Estimated by a model fitted to DFT

1. beta-Ga2O3 [C2/m], Li on Ga's site next to interstitial Mn: ML-HSE06 hybrid DFT binding energy (isolated defects minus complex) for neutral defects 5.96 eV
2. alpha-Al2O3 [R-3c], Be on Al's site next to interstitial O: estimated HSE06 hybrid DFT binding energy (isolated defects minus complex) for Be_Al^{-} + O_i^{+} ⇌ (Be_Al-O_i)^{0} 1.55 eV